## HfGeO4 (hafnium germanate) in P1, phosphorus atom occupying a germanium lattice site
an ML model of the study of a defect (r2SCAN, against HSE06's band edges) results
remark: further charges may be stable
defect formation energy at mid-gap under the most favorable growth conditions: -0.11 eV

## Sr(SCN)2 in C2/c, interstitial H, in the growth that favours it most
ML-r2SCAN with HSE06 band edges results
remark: further charges may be stable
ΔHf (EF = E_VBM + Eg/2): 1.96 eV

## Ru with Co in solid solution (800 K)
ML-r2SCAN results
free energy of grain boundary segregation: -0.33 eV

## SrCa2GeS4 in P3m1
ML-r2SCAN results
electron band mass: 0.44 mₑ

## K3CuAg6P3O13 in P-3
ML-HSE06 results
optical dielectric constant: 3.27

## cubic molybdenum(110)/monoclinic tin niobate (100)
ML-r2SCAN+rVV10 results
remark: this method failed a lab check
separation work: 1.36 J/m^2

## Ba2Co2As2N in P-1, (01-1) surface plane
ML-r2SCAN results
electron work function: 2.77 eV

## β-Ga2O3(-201) covered by Zr2Ni
ML-r2SCAN results
interface energy: -4.65 J/m^2